Machine-learning estimates, not calculations

surrogate r2SCAN+rVV10 gives the SnO (001) (P4/nmm)/Cs2ZrCl6 (100) (Fm-3m) interface a W_sep of 0.19 J m-2.

surrogate r2SCAN+rVV10 gives the CaI2 (0001) (P-3m1)/CaZnF4 (001) (I41/a) interface a W_sep of 0.24 J m-2.

surrogate r2SCAN+rVV10 predicts that the CdS (110) (F-43m)/LaCuOSe (100) (P4/nmm) interface has a W_sep of 0.64 J m-2.

surrogate r2SCAN+rVV10 predicts that the CuGaSe2 (110) (I-42d)/Na2S (110) (Fm-3m) interface has a W_sep of 0.57 J m-2.

surrogate r2SCAN+rVV10 predicts that P-6m2 LiPd(10-11) on I-42d AgAlS2(103) (remark: this method failed a lab check: work of separation) has a W_sep of 1.79 J m-2.

surrogate r2SCAN+rVV10 gives the Ta5Si3 (110) (I4/mcm)/Cu (111) (Fm-3m) interface a W_sep of 3.71 J m-2.

surrogate r2SCAN+rVV10 predicts that the Ti5Si4 (001) (P41212)/TlInS2 (0001) (P63/mmc) interface (remark: this method failed a lab check: work of separation) has a W_sep of 1.06 J m-2.

surrogate r2SCAN+rVV10 predicts that P-62m Pd2Si(11-21) on I-42d CuAlTe2(110) (remark: this method failed a lab check: work of separation) has a W_sep of 1.12 J m-2.

surrogate r2SCAN+rVV10 predicts that the PbO (001) (litharge structure)/CuAu (101) interface (remark: this method failed a lab check: a work of adhesion's change between two substrates) has a W_sep of 0.77 J m-2.

surrogate r2SCAN+rVV10 predicts that P-6m2 TaN(10-10) on F-43m TiPtGe(100) (remark: this method failed a lab check: work of separation) has a W_sep of 2.56 J m-2.

surrogate r2SCAN+rVV10 predicts that the TiRu (110) (Pm-3m)/VNi3 (112) (I4/mmm) interface has a W_sep of 5.16 J m-2.

surrogate r2SCAN+rVV10 predicts that the FeNi (100) (P4/mmm)/NbSe2 (0001) (P63/mmc) interface has a W_sep of 2 J m-2.

surrogate r2SCAN+rVV10 gives the MgSiAs2 (001) (I-42d)/SiSe2 (010) (Ibam) interface a W_sep of 0.32 J m-2.

surrogate r2SCAN+rVV10 gives the SrZnF4 (112) (I41/a)/Na2O (111) (Fm-3m) interface a W_sep of 0.59 J m-2.

surrogate r2SCAN+rVV10 predicts that the Ta2C (10-10) (P-3m1)/FePt (001) (P4/mmm) interface has a W_sep of 6.37 J m-2.

surrogate r2SCAN+rVV10 predicts that the Co2MnSn (110) (Fm-3m)/TaN (10-10) (P-62m) interface has a W_sep of 3.52 J m-2.

surrogate r2SCAN+rVV10 gives the TiN (100) (Fm-3m)/Ti3InN (111) (Pm-3m) interface a W_sep of 2.54 J m-2.

surrogate r2SCAN+rVV10 gives F-43m InAs(110) on Pnma LaGaO3(001) a W_sep of 0.8 J m-2.

surrogate r2SCAN+rVV10 predicts that the DyCl3 (001) (Cmcm)/CuGaS2 (110) (I-42d) interface has a W_sep of 0.24 J m-2.

surrogate r2SCAN+rVV10 predicts that the NbP (001) (I41md)/YPt3 (100) (Pm-3m) interface has a W_sep of 5.07 J m-2.

surrogate r2SCAN+rVV10 predicts that the Co2AlSi2 (0001) (P-3m1)/MoC (10-10) (P-6m2) interface has a W_sep of 3.52 J m-2.

surrogate r2SCAN+rVV10 gives the Rh2P (111) (Fm-3m)/CaMg2Sb2 (0001) (P-3m1) interface (remark: this method failed a lab check: work of separation) a W_sep of 1.59 J m-2.

surrogate r2SCAN+rVV10 gives P63/mmc Ru2B3(10-11) on Fm-3m Rh(100) a W_sep of 5.22 J m-2.

surrogate r2SCAN+rVV10 gives Pm-3m HoRh(100) on Fm-3m Al(100) a W_sep of 4.1 J m-2.